These calculated values have been blurred a little, so none is exact

* HfO2 (space group Pca21), complex of a lanthanum atom occupying a hafnium site and magnesium replacing a hafnium atom: approximate HSE06 pair binding energy for a Fermi level at mid-gap -0.12 eV